Learned estimates of DFT results for real and hypothetical materials (not simulated directly).

interface between Fe3Si and diamond(111) by ML-r²SCAN with HSE06 band edges (remark: this method failed a lab check) -> n-type Schottky barrier height 4.22 eV
interface between Pd2Ga and In2AsP(001) by ML-r²SCAN with HSE06 band edges (remark: this method failed a lab check) -> n-type Schottky barrier height 0.05 eV
interface between Hf5Ge3 and CdZnTe2(001) by ML-r²SCAN with HSE06 band edges (remark: this method failed a lab check) -> n-type Schottky barrier height 0.71 eV
AuCu on β-Ga2O3(-201) by ML-r²SCAN with HSE06 band edges (remark: this method failed a lab check) -> n-type Schottky barrier height 1.08 eV
interface between HfRh3 and Si(100), with Ir segregation by ML-r²SCAN with HSE06 band edges (remark: this method failed a lab check) -> n-type Schottky barrier height 0.64 eV
interface between TiAl2 and O-terminated diamond(111) by ML-r²SCAN with HSE06 band edges (remark: this method failed a lab check) -> n-type Schottky barrier height 3.19 eV
interface between V3Si and GaN(000-1) by ML-r²SCAN with HSE06 band edges (remark: this method failed a lab check) -> n-type Schottky barrier height 0.78 eV
interface between VPd2 and ZnO(0001) by ML-r²SCAN with HSE06 band edges (remark: this method failed a lab check) -> n-type Schottky barrier height -0.66 eV
interface between NbRh3 and c-BN(110) by ML-r²SCAN with HSE06 band edges (remark: this method failed a lab check) -> n-type Schottky barrier height 3.06 eV
interface between ScNi and GaN(10-10) by ML-r²SCAN with HSE06 band edges (remark: this method failed a lab check) -> n-type Schottky barrier height 0.68 eV
InP3 on Ge(111) by ML-r²SCAN with HSE06 band edges (remark: this method failed a lab check) -> n-type Schottky barrier height 0.47 eV
interface between Ti3Ga and H-terminated diamond(100) by ML-r²SCAN with HSE06 band edges (remark: this method failed a lab check) -> n-type Schottky barrier height 4.83 eV
interface between Er5Si3 and Si(110) by ML-r²SCAN with HSE06 band edges (remark: this method failed a lab check; 4f levels left out) -> n-type Schottky barrier height 0.36 eV
interface between YSb and AlP(001) by ML-r²SCAN with HSE06 band edges (remark: this method failed a lab check) -> n-type Schottky barrier height 0.57 eV
interface between TiSe and ZnO(000-1) by ML-r²SCAN with HSE06 band edges (remark: this method failed a lab check) -> n-type Schottky barrier height 0.16 eV
interface between Nb4N5 and ZnO(0001) by ML-r²SCAN with HSE06 band edges (remark: this method failed a lab check) -> n-type Schottky barrier height -0.40 eV
interface between Nb3Rh and ZnO(0001) by ML-r²SCAN with HSE06 band edges (remark: this method failed a lab check) -> n-type Schottky barrier height -0.66 eV
interface between TaB2 and Ge(110) by ML-r²SCAN with HSE06 band edges (remark: this method failed a lab check) -> n-type Schottky barrier height 0.47 eV
Hf2Pd on GaSb(001) by ML-r²SCAN with HSE06 band edges (remark: this method failed a lab check) -> n-type Schottky barrier height 0.32 eV
interface between La2Sn5 and SiGe(100) by ML-r²SCAN with HSE06 band edges (remark: this method failed a lab check) -> n-type Schottky barrier height 0.49 eV
interface between RhSi and diamond(110) by ML-r²SCAN with HSE06 band edges (remark: this method failed a lab check) -> n-type Schottky barrier height 4.38 eV
interface between Nb4N5 and InAlAs2(001) by ML-r²SCAN with HSE06 band edges (remark: this method failed a lab check) -> n-type Schottky barrier height 0.69 eV
interface between Ti3Cu4 and Ge(111) by ML-r²SCAN with HSE06 band edges (remark: this method failed a lab check) -> n-type Schottky barrier height 0.48 eV
interface between V and O-terminated diamond(111) by ML-r²SCAN with HSE06 band edges (remark: this method failed a lab check) -> n-type Schottky barrier height 2.83 eV